These calculated values have been blurred a little, so none is exact.

In approximate PBE0, the binding energy E$_b$ (energy cost of separating the pair) for (C$_{O}$-N$_{O}$)$^{•••}$ from C$_{O}^{••••}$ + N$_{O}$′ associated with C on O's site next to N on O's site in monoclinic HfO2 (P21/c) (remark: a level of C_O–N_O may be missing) is 3.25 eV.
Using approximate HSE06 hybrid DFT, we find that the binding energy E$_b$ (energy cost of separating the pair) for (Al$_{Si}$-Sc$_{Si}$)′ from Al$_{Si}$′ + Sc$_{Si}^{×}$ for the Al-Sc pair (Al$_{Si}$–Sc$_{Si}$) in 4H-SiC (P6$_3$mc) is 0.4 eV.
If approximate HSE06 hybrid DFT is used for the Cl-P pair (Cl$_{C}$–P$_{Si}$) in 4H-SiC, the resulting binding energy E$_b$ (energy cost of separating the pair) for (Cl$_{C}$-P$_{Si}$)$^{••}$ from Cl$_{C}^{•}$ + P$_{Si}^{•}$ is about 1.5 eV.
Next is the Be-Mg pair (Be$_{B}$–Mg$_{B}$) in zinc blende BN, where approximate HSE06 hybrid DFT puts the binding energy E$_b$ (energy cost of separating the pair) for p-type limit, E$_F$ = E$_v$ at 0.7 eV.
Property: binding energy E$_b$ (energy cost of separating the pair) for (B$_{Ga}$-N$_{i}$)$^{••}$ from B$_{Ga}^{×}$ + N$_{i}^{••}$; system: the B-N pair (B$_{Ga}$–N$_{i}$) in wurtzite GaN (P6$_3$mc); approximate HSE06 hybrid DFT value: about 1.35 eV.
Note that the approximate HSE06 hybrid DFT binding energy E$_b$ (energy cost of separating the pair) for E$_F$ = E$_v$ + E$_g$/2 for the Ca-Ta pair (Ca$_{Hf}$–Ta$_{Hf}$) in monoclinic HfO$_2$ is 0.75 eV.
The table lists the approximate HSE06 hybrid DFT binding energy E$_b$ (energy cost of separating the pair) for (Li$_{Zn}$-V$_{Zn}$)$^{×}$ from Li$_{Zn}$′ + V$_{Zn}^{•}$ for the Li-vacancy pair (Li$_{Zn}$–V$_{Zn}$) in zinc blende ZnSe (remark: Li_Zn–v_Zn can rearrange into a lower defect; the host may rearrange around v_Zn(+1)) as about 0.75 eV.
Density functional theory with approximate HSE06 hybrid DFT puts the binding energy E$_b$ (energy cost of separating the pair) for (Si$_{Ga}$-V$_{Ga}$)$^{×}$ from Si$_{Ga}^{•}$ + V$_{Ga}$′ for the Si-vacancy pair (Si$_{Ga}$–V$_{Ga}$) in zinc blende GaP (remark: Si_Ga–v_Ga can rearrange into a lower defect; v_Ga can rearrange into a lower defect) at about 0.79 eV.
The value we adopt for the approximate r2SCAN meta-GGA binding energy E$_b$ (energy cost of separating the pair) for (Sc$_{Zr}$-H$_{i}$)′′ from Sc$_{Zr}$′ + H$_{i}$′ of the Sc-H pair (Sc$_{Zr}$–H$_{i}$) in monoclinic ZrO$_2$ is -0.16 eV.
Note on the P-O pair (P$_{Si}$–O$_{i}$) in β-Si$_3$N$_4$ (remark: the host may rearrange around P_Si–O_i(-3); the host may rearrange around O_i(-2)): binding energy E$_b$ (energy cost of separating the pair) for (P$_{Si}$-O$_{i}$)′′′ from P$_{Si}$′ + O$_{i}$′′ with approximate HSE06 hybrid DFT is -0.2 eV.
For reference, the approximate HSE06 hybrid DFT binding energy E$_b$ (energy cost of separating the pair) for (O$_{C}$-P$_{C}$)$^{•}$ from O$_{C}^{×}$ + P$_{C}^{•}$ for the O-P pair (O$_{C}$–P$_{C}$) in 4H-SiC is about 1.1 eV.
